Neural-network predictions for materials that may not exist.

UO₂(H₃PO₂)(H₂PO₂)₂ in P2₁2₁2₁
functional: ML-DD-r²SCANH with spin-orbit coupling
lowest direct band-to-band transition energy minus band gap in DD-r2SCANH: 0.010 eV